Compound & Symmetry & Case & Method & Remark & Result \\
\hline
NaTaxSb1−xO3 (x = 0.25)/SrHfxTi1−xO3 (x = 0.25) heterojunction, coherently strained to (001)-oriented LaScO3 & - & - & an ML model of a dielectric-dependent hybrid + spin-orbit coupling & this method failed a lab check & hole barrier from the first layer into the second -0.5 eV \\
a-SrO-HfO2-Al2O3-BaO (molar ratio 40.9:40.9:10.5:7.7) & - & - & ML-r2SCAN+rVV10 & a learned potential made the glass & Young's modulus 83 GPa \\
cubic TaC(100)/cubic K2SnCl6(100) interface & - & - & ML-r2SCAN+rVV10 with HSE06 band edges & this method failed a lab check & electron barrier 0.3 eV \\
a-Sc2O3-HfO2-Y2O3 (molar ratio 45.7:45:9.3) & - & - & ML-DFT (r2SCAN) & a learned potential made the glass & static dielectric constant 20 \\
a-Si39Te31As20Sb10 & - & - & ML-r2SCAN+D3 & a learned potential made the glass & formation energy 0.0 eV/atom \\
AgBaLi6Sn2 & Cmc21, No. 36 & - & ML-DFT (r2SCAN) & - & energy of formation -0.4 eV per atom \\
Mg2CO4 & C2/m & - & ML-r2SCANh & - & electronic permittivity 2.5 \\
AsCa2O6Rh & Cmc21, No. 36 & at 300 K & ML-DFT (r2SCAN) & - & isotopically pure lattice thermal conductivity 5 W/(m K) \\
CaY3Zn4 (0 0 1) surface & P4/mmm, No. 123 & - & ML-DFT (r2SCAN) & - & adsorption energy of O by r2SCAN -2.9 eV \\
Ni2InAlO5 & P3 & - & ML-DFT (r2SCAN) & - & energy of formation -1.9 eV per atom \\
a-Te64Si23Sb13 & - & - & ML-r2SCAN with HSE06's shift & a learned potential made the glass; this method failed a lab check & estimated Tauc gap 1.1 eV \\
AgBi2Co (2 1 1) surface & P4/mmm, No. 123 & - & ML-DFT (r2SCAN) & - & work function 4.2 eV \\
Al2Te5Tl2Zn & P21/m, No. 11 & - & ML-HSEsol & - & estimated band gap 1.4 eV \\
β-Al0.25In0.25Ga1.5O3/β-(AlxGa1−x)2O3 (x = 0.75) heterojunction, coherently strained to (001)-oriented β-Ga2O3 & - & - & an ML model of a dielectric-dependent hybrid + spin-orbit coupling & this method failed a lab check & electron barrier from the first layer into the second 1.2 eV \\
Zr2V2Ru & I4/mmm & - & ML-DFT (r2SCAN) & - & plasma frequency 2.9 eV \\
amorphous W61Si39 oxynitride with 8% N & - & - & ML-r2SCAN+rVV10 & a learned potential made the glass & density 4.7 g/cm³ \\
Cs3DySi4 & Pmmn, No. 59 & - & ML-hybrid DFT (HSE06) & - & energy of formation -0.2 eV per atom \\
In0.4375Al0.3125Ga0.25P/Al0.25Ga0.75As0.125Sb0.875 heterojunction, coherently strained to (001)-oriented GaSb & - & - & ML-HSE06 + spin-orbit coupling & this method failed a lab check & electron barrier from the first layer into the second 0.3 eV \\
cubic NiAl(110)/tetragonal Cu2HgSiTe4(110) interface, coincidence cell 3 & - & - & ML-r2SCAN+rVV10 with HSE06 band edges & this method failed a lab check & electron barrier 0.3 eV \\
hexagonal Nb4AlC3(0001)/hexagonal CdS(0001)A interface & - & - & ML-r2SCAN+rVV10 with HSE06 band edges & this method failed a lab check & electron barrier 0.2 eV \\
Al0.6875Ga0.3125As0.5625Sb0.4375/AlAs heterojunction, coherently strained to (110)-oriented Al0.1875Ga0.8125As & - & - & ML-HSE06 + spin-orbit coupling & this method failed a lab check & hole barrier from the first layer into the second 0.9 eV \\
CoCr3PbPdSe11 & P2/m, No. 10 & - & ML-hybrid DFT (HSE06) & - & estimated band gap 0.0 eV \\
Cu4N3Si2 (3 1 0) surface & Cmmm, No. 65 & - & ML-DFT (r2SCAN) & - & work function 4.8 eV \\
Ta impurity in Au at T = 450 K & - & - & ML-DFT (r2SCAN) & - & free energy of segregation to grain boundaries -0.2 eV \\